Surrogate-model predictions

compound, functional, work of separation (WoS) [J/m²]
trigonal SiO2(01-11) on an orthorhombic Ag3PS4(100) substrate, surrogate r2SCAN+rVV10, 0.7